Surrogate-model predictions

| crystal | theory | remark | result |
|---|---|---|---|
| Pnma PdGe(111) on I41/a BaAu2O4(110) | ML-predicted r²SCAN+rVV10 | this method failed a lab check: work of separation | work of separation per unit area 1.96 J/m² |
| LaNi2(110) (Fd-3m) with a TiGa3(112) (I4/mmm) overlayer | ML-predicted r²SCAN+rVV10 | - | work of separation per unit area 2.76 J/m² |
| BaCu2Se2(101) (Pnma) with an Ag2BaS2(0001) (P-3m1) overlayer | ML-predicted r²SCAN+rVV10 | - | work of separation per unit area 0.74 J/m² |
| CsAu(110) (Pm-3m) with an Al(111) (Fm-3m) overlayer | ML-predicted r²SCAN+rVV10 | this method failed a lab check: work of separation | work of separation per unit area 0.99 J/m² |
| P-3m1 CaMg2As2(0001) on Fm-3m SnTe(100) | ML-predicted r²SCAN+rVV10 | - | work of separation per unit area 0.57 J/m² |
| RuTe2(110) (Pa-3) with a TaB2(10-12) (P6/mmm) overlayer | ML-predicted r²SCAN+rVV10 | this method failed a lab check: work of separation | work of separation per unit area 2.73 J/m² |
| Pm-3m HoTl(111) on Pm-3m MgPd(110) | ML-predicted r²SCAN+rVV10 | - | work of separation per unit area 2.02 J/m² |
| Nd(0001) (P63/mmc) with a Ti6Ge5(010) (Ibam) overlayer | ML-predicted r²SCAN+rVV10 | - | work of separation per unit area 2.58 J/m² |
| I41/amd Mo2N(001) on Fm-3m ThSe(100) | ML-predicted r²SCAN+rVV10 | - | work of separation per unit area 2.14 J/m² |
| CaTi2O4(001) (Cmcm) with an Ir2P(111) (Fm-3m) overlayer | ML-predicted r²SCAN+rVV10 | - | work of separation per unit area 1.88 J/m² |
| B(10-11) (R-3m) with a CdSe(0001)B (P63mc) overlayer | ML-predicted r²SCAN+rVV10 | - | work of separation per unit area 1.98 J/m² |
| Ca(111) on top of ZrC(110) | ML-predicted r²SCAN+rVV10 | this method has passed no lab check, and failed one on pairs that react | interface separation energy 2.68 J/m² |
| YPtSb(110) (F-43m) with a NdZn(111) (Pm-3m) overlayer | ML-predicted r²SCAN+rVV10 | this method failed a lab check: work of separation | work of separation per unit area 2.07 J/m² |
| Hf(0001) on Pt-ended PtCoO2(0001) (delafossite structure) | ML-predicted r²SCAN+rVV10 | this method has passed no lab check, and failed one on pairs that react | interface separation energy 7.19 J/m² |
| Cu(001) on top of VC(001) | ML-predicted r²SCAN+rVV10 | this method has passed no lab check, and failed one on pairs that react | interface separation energy 2.49 J/m² |
| B2O3(01-11) (P3121) with a K(110) (Im-3m) overlayer | ML-predicted r²SCAN+rVV10 | this method failed a lab check: work of separation | work of separation per unit area 0.58 J/m² |